Machine-learning estimates, not calculations

B4 ZnO, complex of Sn substituting for Zn and a N atom at an interstitial site / estimated HSE06 (remark: shallow levels aren't counted) / ε(+2/+1) above the valence band maximum: 0.46 eV
4H-SiC, H interstitial beside Sc replacing a Si atom / surrogate HSE06 (remark: shallow levels aren't counted) / 0/-2 ionization level above the VBM: 2.62 eV
monoclinic HfO2, titanium substituting for hafnium paired with a W_Hf substitution / ML-HSE06 / E_B (neutral): 0.12 eV
diamond cubic Si, single Ga atom replacing Si immediately neighbouring B at a site normally held by Si / ML-HSE06 / complex binding energy with E_F at mid-gap: -0.45 eV